Estimated by a model fitted to DFT

With estimated HSE, we obtain for the B_{Hf}–Sn_{Hf} center in monoclinic HfO₂ (P2₁/c) an association energy (B_{Hf}• + Sn_{Hf}× → (B_{Hf}–Sn_{Hf})•, energy released on pairing) of 0.35 eV.
With ML-HSE, we obtain for the Mg_{C}–Pd_{Si} center in 4H-CSi (remark: shallow levels aren't counted) a (2-/-) CTL below the CBM of 0.94 eV.